{"formula": "Na7O2(PO4)", "sg": "#198", "case": "(100) surface plane", "xc": "ML-r2SCAN", "ionization potential [eV]": 3.16}
{"formula": "AuSeO4 (100)", "sg": "#2", "xc": "ML-r2SCAN", "ionization potential [eV]": 7.26}
{"formula": "Y2O3 (0001)", "sg": "#164", "xc": "ML-r2SCAN", "ionization potential [eV]": 6.58}
{"formula": "CaGeF6", "sg": "R-3", "case": "(01-12) surface", "xc": "ML-r2SCAN", "ionization potential [eV]": 9.85}
{"formula": "Lu4Zr3O12 (112)", "sg": "#2", "xc": "ML-r2SCAN", "ionization potential [eV]": 6.36}
{"formula": "Cd2TeS (101)", "sg": "#122", "xc": "ML-r2SCAN", "ionization potential [eV]": 5.77}
{"formula": "WMoSe2O2 (001)", "sg": "#51", "xc": "ML-r2SCAN+rVV10", "ionization potential [eV]": 5.49}
{"formula": "Pd3P4S2", "sg": "Pbca", "case": "(001) surface", "xc": "ML-r2SCAN+rVV10", "ionization potential [eV]": 5.71}
{"formula": "RbMg3Pa3Be3O14 (100)", "sg": "#33", "xc": "ML-r2SCAN+rVV10", "ionization potential [eV]": 5.11}
{"formula": "Ge2CdS3", "sg": "P-3m1", "case": "(01-12) surface", "xc": "ML-r2SCAN", "ionization potential [eV]": 4.78}
{"formula": "CaAg(SO4)2 (011)", "sg": "#2", "xc": "ML-r2SCAN", "ionization potential [eV]": 7.85}
{"formula": "Ba3Fe2Ta6O21 (110)", "sg": "#15", "xc": "ML-r2SCAN+U", "ionization potential [eV]": 6.17}
{"formula": "Gd12Al12O35 (01-1)", "sg": "#1", "xc": "ML-r2SCAN", "ionization potential [eV]": 3.79}
{"formula": "Pd3P2O6", "sg": "P-1", "case": "(100) surface", "xc": "ML-r2SCAN", "ionization potential [eV]": 6.16}
{"formula": "Gd2HgGeO6", "sg": "R32", "case": "(10-11) surface", "xc": "ML-r2SCAN", "ionization potential [eV]": 5.88}
{"formula": "Zn6Co2O9 (0001)", "sg": "#162", "xc": "ML-r2SCAN", "ionization potential [eV]": 5.39}
{"formula": "Ga4SiSnTe2", "sg": "P21/c", "case": "(001) surface", "xc": "ML-r2SCAN", "ionization potential [eV]": 4.78}
{"formula": "Ni3CoO4 (100)", "sg": "#139", "xc": "ML-r2SCAN", "ionization potential [eV]": 4.14}
{"formula": "KCs2PO4 (110)", "sg": "#121", "xc": "ML-r2SCAN", "ionization potential [eV]": 3.59}
{"formula": "CsGa3Se5 (011)", "sg": "#14", "xc": "ML-r2SCAN", "ionization potential [eV]": 5.02}
{"formula": "Li3Pr2(LaO3)3", "sg": "P21/c", "case": "(100) surface", "xc": "ML-r2SCAN", "remark": "4f levels left out", "ionization potential [eV]": 4.67}
{"formula": "AlP6N11", "sg": "C2/m", "case": "(101) surface", "xc": "ML-r2SCAN+rVV10", "ionization potential [eV]": 6.29}
{"formula": "LuS2 (001)", "sg": "#12", "xc": "ML-r2SCAN+rVV10", "ionization potential [eV]": 6.30}
{"formula": "Gd7Mo7O30", "sg": "R-3", "case": "(10-17) surface", "xc": "ML-r2SCAN+U", "ionization potential [eV]": 5.15}